Estimated by a model fitted to DFT

[surrogate r2SCAN+rVV10] tetragonal TiH₂(101) grown on rhombohedral MgB₉N(0001) (remark: this method failed a lab check: work of separation): work of separation = 2.2 J/m²
[surrogate r2SCAN+rVV10] Cmce CoGe2(110) on Fm-3m PaAs(100): work of separation = 2.7 J/m²
[surrogate r2SCAN+rVV10] rhombohedral Ni₃Se₂(101̄1) grown on cubic LuS(100): work of separation = 1.6 J/m²
[surrogate r2SCAN+rVV10] tetragonal FePd(001) grown on cubic CdS(100) (remark: this method failed a lab check: work of separation): work of separation = 2.6 J/m²
[surrogate r2SCAN+rVV10] P63/mcm Sc5Ge3(0001) on Fd-3m Si(111) (remark: this method failed a lab check: work of separation): work of separation = 2.9 J/m²
[surrogate r2SCAN+rVV10] cubic YPd₃(100) grown on L12 ScRh₃(110): work of separation = 3.7 J/m²
[surrogate r2SCAN+rVV10] Hf(0001) bonded to α-silicon nitride-type Si₃N₄(0001) (remark: this method failed its lab check): work of separation = 3.4 J/m²
[surrogate r2SCAN+rVV10] monoclinic InTaO₄(110) grown on rhombohedral LaAlO₃(101̄4): work of separation = 2.2 J/m²
[surrogate r2SCAN+rVV10] Pd(111) bonded to Y-ended YB₂(112̄1) (remark: this method has passed no lab check, and failed one on pairs that react): work of separation = 3.3 J/m²
[surrogate r2SCAN+rVV10] cubic Laves phase NdMg₂(110) grown on cubic FeSi(110) (remark: this method failed a lab check: work of separation): work of separation = 3 J/m²
[surrogate r2SCAN+rVV10] P63/mmc Cd(0001) on Imma MgB7(001) (remark: this method failed a lab check: work of separation): work of separation = 1.6 J/m²
[surrogate r2SCAN+rVV10] Pbcn V2C(110) on I4/mmm TiGa3(112): work of separation = 3.9 J/m²
[surrogate r2SCAN+rVV10] monoclinic Co₂Al₉(001) grown on cubic VH₂(110): work of separation = 2.6 J/m²
[surrogate r2SCAN+rVV10] tetragonal Hf₃Si₂(100) grown on cubic RbBr(110) (remark: this method failed a lab check: work of separation): work of separation = 0.9 J/m²
[surrogate r2SCAN+rVV10] monoclinic Pd₅B₂(100) grown on cubic YIr₂(110): work of separation = 3.8 J/m²
[surrogate r2SCAN+rVV10] I4/mcm Ta2Ni(211) on Fm-3m Au(111): work of separation = 4.2 J/m²
[surrogate r2SCAN+rVV10] tetragonal HfH₂(112) grown on tetragonal TaMoN(001): work of separation = 2.1 J/m²
[surrogate r2SCAN+rVV10] face-centered cubic Al(110) grown on orthorhombic CaTiO₃(010) (remark: this method failed a lab check: work of separation): work of separation = 1.4 J/m²
[surrogate r2SCAN+rVV10] cubic RuGe(100) grown on cubic Cs₂PtCl₆(100): work of separation = 0.4 J/m²
[surrogate r2SCAN+rVV10] cubic Cu₃Au(100) grown on monoclinic As₂Te₃(201) (remark: this method failed a lab check: work of separation): work of separation = 1.5 J/m²
[surrogate r2SCAN+rVV10] trigonal Sb₂Te(0001) grown on cubic ZrRh₃(111): work of separation = 2.1 J/m²
[surrogate r2SCAN+rVV10] Fm-3m Pb(110) on Pnma LaBO3(101) (remark: this method failed a lab check: work of separation): work of separation = 0.5 J/m²
[surrogate r2SCAN+rVV10] hexagonal Co(101̄1) grown on marcasite-type NiSb₂(110): work of separation = 3 J/m²
[surrogate r2SCAN+rVV10] hexagonal Mg(101̄0) grown on trigonal CaMg₂Sb₂(0001) (remark: this method failed a lab check: work of separation): work of separation = 0.8 J/m²
[surrogate r2SCAN+rVV10] hexagonal Mo₂GaC(0001) grown on orthorhombic Pd₃Te₂(010): work of separation = 3.4 J/m²
[surrogate r2SCAN+rVV10] F-43m AlP(110) on P63mc PbI2(0001): work of separation = 0.2 J/m²
[surrogate r2SCAN+rVV10] TaN(101̄1) (P6̄m2) grown on cubic ZrRh₃(100): work of separation = 4.9 J/m²
[surrogate r2SCAN+rVV10] cubic HfO₂(110) grown on monoclinic BiO₂(100): work of separation = 1.4 J/m²
[surrogate r2SCAN+rVV10] cubic LaRu₂(100) grown on monoclinic CoGe(001): work of separation = 3.8 J/m²
[surrogate r2SCAN+rVV10] body-centered cubic W(110) grown on cubic ZnSe₂(110) (remark: this method failed a lab check: work of separation): work of separation = 2.9 J/m²
[surrogate r2SCAN+rVV10] cubic CoAl(110) grown on rhombohedral RbLuO₂(101̄4) (remark: this method failed a lab check: work of separation): work of separation = 0.6 J/m²
[surrogate r2SCAN+rVV10] tetragonal Sn(110) grown on sulvanite-type Cu₃VSe₄(100) (remark: this method failed a lab check: work of separation): work of separation = 0.8 J/m²